Estimated by a model fitted to DFT

IrGe4(10-10) [P3121]/BaZnOS(010) [Cmcm] interface by ML-r²SCAN+rVV10 (remark: this method failed a lab check: work of separation) => work of separation (WoS) 0.8 J/m2
Ba2Nb5O9(001) [P4/mmm]/VN(100) [Fm-3m] interface by ML-r²SCAN+rVV10 => work of separation (WoS) 2.1 J/m2
MoC(10-10) [P-6m2]/BaSrTi2O6(110) [I4mm] [perovskite (100)] interface by ML-r²SCAN+rVV10 (remark: this method failed a lab check: work of separation) => work of separation (WoS) 1.3 J/m2
Ti2GaN(0001) [P63/mmc]/Fe3Al2Si4(001) [Cmcm] interface by ML-r²SCAN+rVV10 => work of separation (WoS) 4.2 J/m2
CoSi(110) [P213]/YAg(110) [Pm-3m] interface by ML-r²SCAN+rVV10 => work of separation (WoS) 3 J/m2
I4/mmm TaNi2(110) on Pm-3m LiTl(110) by ML-r²SCAN+rVV10 => work of separation (WoS) 2.2 J/m2
Fd-3m Bi2Ir2O7(100) on Fm-3m CdO(100) by ML-r²SCAN+rVV10 (remark: this method failed a lab check: work of separation) => work of separation (WoS) 1 J/m2
Fm-3m Au(111) on Fd-3m HfMo2(111) by ML-r²SCAN+rVV10 => work of separation (WoS) 4.2 J/m2